Properties predicted by machine learning (not simulated directly)

Calculations on yttrium hexaboride (111) grown on zirconium diselenide (0001) with ML-r2SCAN+rVV10 (remark: this method failed a lab check) yield a work of separation W_sep of 0.50 J/m².

With ML-r2SCAN+rVV10, we obtain for InGaAs2(001) [zincblende (100)] grown on lithium peroxide (10-10) (remark: this method failed a lab check) a work of separation W_sep of 0.66 J/m².

With ML-r2SCAN+rVV10, we obtain for BeO2H2(001) grown on Nb3Te(110) (remark: this method failed a lab check) a work of separation W_sep of 1.94 J/m².

Calculations on barium magnesium niobate (11-20) grown on PrHg(110) with ML-r2SCAN+rVV10 (remark: this method failed a lab check) yield a work of separation W_sep of 1.65 J/m².